Machine-learning estimates for possibly hypothetical materials (not simulated directly)

We ran ML-r2SCAN meta-GGA on the (111) facet of CrVTe (P4/nmm) and found that its work function Φ is 4.01 eV.

When the (21-31) facet of ThFe3Co2 (P6/mmm) is calculated with ML-RPBE, the ΔE_H (RPBE) is -0.64 eV.

We ran ML-r²SCAN+rVV10 on non-crystalline Ta2O5-TiO2-ZrO2 (molar ratio 26.6:46.8:26.6) (remark: a learned potential made the glass) and found that its Young modulus is 108 GPa.

We ran ML-r²SCAN+rVV10 on the Re(0001)–B-terminated VB2(0001) interface (remark: this method failed a lab check) and found that its reversible work per unit area to separate the interface into two free surfaces is 5.10 J/m^2.

When the Cr(110)–Pb-terminated PbTiO3(100) interface is calculated with ML-r²SCAN+rVV10 with HSE06 band edges, the n-SBH is 0.63 eV.

We ran ML-r²SCAN with HSE06's shift on non-crystalline ZrO2-SiO2 (molar ratio 89:11) (remark: a learned potential made the glass; this method failed a lab check) and found that its predicted band gap energy by the Tauc method is 5.15 eV.

We ran ML-r2SCAN meta-GGA on KSmP2S6 (P21) and found that its ΔE_f is -1.15 eV atom⁻¹.

We ran ML-r²SCAN+U on Ba2BiMoO6 (P42/mnm) and found that its effective mass of holes is 1.41 m_e.